{"formula": "Ga2AsP(100) (P-4m2) [zincblende (110)]/GaSb(111)B (F-43m) heterostructure, lattice match 2", "xc": "ML-r²SCAN+rVV10 with HSE06 band edges", "E_v(Ga2AsP) - E_v(GaSb) [eV]": -0.62}
{"formula": "BaO2(001) (I4/mmm)/AlAs(110) (F-43m) heterostructure", "xc": "ML-r²SCAN+rVV10 with HSE06 band edges", "E_v(BaO2) - E_v(AlAs) [eV]": -0.80}
{"formula": "LiF(100) (Fm-3m)/Mg3Nb6O11(10-10) (P-3m1) heterostructure", "xc": "ML-r²SCAN+rVV10 with HSE06 band edges", "E_v(LiF) - E_v(Mg3Nb6O11) [eV]": -6.16}
{"formula": "P63/mmc InGaO3(0001) on P63/mmc MoTe2(0001), fit 2", "xc": "ML-r²SCAN+rVV10 with HSE06 band edges", "E_v(InGaO3) - E_v(MoTe2) [eV]": -2.99}
{"formula": "MgI2(0001) (P-3m1)/Sr4P2O(001) (I4/mmm) heterostructure", "xc": "ML-r²SCAN+rVV10 with HSE06 band edges", "E_v(MgI2) - E_v(Sr4P2O) [eV]": -2.97}
{"formula": "AlNbO4(20-1) (C2/m)/CsF(100) (Fm-3m) heterostructure", "xc": "ML-r²SCAN+rVV10 with HSE06 band edges", "E_v(AlNbO4) - E_v(CsF) [eV]": 1.66}
{"formula": "Ga2AsP(100) (P-4m2) [zincblende (110)]/CrSBr(001) (Pmmn) heterostructure", "xc": "ML-r²SCAN+rVV10 with HSE06 band edges", "E_v(Ga2AsP) - E_v(CrSBr) [eV]": 1.41}
{"formula": "BN(110) (F-43m)/Sr2Nb2O7(010) (Cmc21) heterostructure", "xc": "ML-r²SCAN+rVV10 with HSE06 band edges", "E_v(BN) - E_v(Sr2Nb2O7) [eV]": 1.75}